CuAu2Zn4 (space group R-3m)
functional: ML-r²SCAN
width of the hyperbolic region: 0.000 eV

V4MnRu (space group Ia-3)
functional: ML-r²SCAN
logarithmic derivative of the magnetic moment with respect to volume: 5.41